Task: estimate the ML-r²SCAN+rVV10 with HSE06 band edges result for the cubic ZrRu(110)/orthorhombic AlGaN$_2$(010) [wurtzite (10-10)] interface (remark: this method failed a lab check).
Answer: n-type SBH 1.86 eV

Q: What does ML-r²SCAN+rVV10 with HSE06 band edges give for the orthorhombic IrGe(001)/cubic SrO(100) interface (remark: this method failed a lab check)?
A: The n-type SBH is 1.58 eV.

Q: What does ML-r²SCAN+rVV10 with HSE06 band edges give for the rhombohedral Bi(01$\bar{1}$2)/cubic NaF(100) interface (remark: this method failed a lab check)?
A: The n-type SBH is 4.16 eV.

Task: estimate the ML-r²SCAN+rVV10 with HSE06 band edges result for the hexagonal Cd(0001)/monoclinic Te$_2$O$_5$(001) interface (remark: this method failed a lab check).
Answer: n-type SBH 0.40 eV